Q: What does ML-DFT (r2SCAN) give for a neutral Si vacancy in AlSi2C3 [P63/mmc] (Si-rich)?
A: The formation energy is 4.26 eV.

Task: estimate the ML-hybrid DFT (HSE06) result for a neutral Te vacancy in Pb2CdSiTe4 [Pmn21] (Te-rich).
Answer: formation energy 1.91 eV

Q: What does ML-r2SCAN+rVV10 give for the neutral v_S defect in cubic Pb4NiS4 [P-43m] (S-rich limit)?
A: The formation energy is 2.09 eV.

Task: estimate the ML-r2SCAN+U result for the neutral v_O defect in rhombohedral InAl2TiO6 [R-3] (O-rich limit).
Answer: formation energy 5.50 eV